La2HBi4 (P-4m2, No. 115), (112) face by ML-RPBE => adsorption energy of atomic hydrogen at the GGA-RPBE level 0.04 eV
TbAlF4 (Cm) by ML-r2SCAN => rigidity modulus 35.3 GPa
Sc12AlIn3 (P4/mmm, No. 123) by ML-r2SCAN => rigidity modulus 42.4 GPa
Zr6Ni7In16 (Fm-3m) by ML-r2SCAN => estimated energy band gap 0.00 eV
ScGa3–ZnSe(110) interface by ML-r2SCAN => interfacial energy per unit area (γ_int) -0.04 J m-2
Ba12V4Sc19 (C2/m, No. 12), neutral Sc vacancy, scandium chemical potential at its upper limit by ML-r2SCAN => ΔE_f 0.87 eV
SrNiPdGa2 (I-4m2, No. 119) by ML-r2SCAN => Drude plasma frequency 5.17 eV
AuH2As3Mg9 (P2_1, No. 4) by ML-r2SCAN => estimated energy band gap 1.16 eV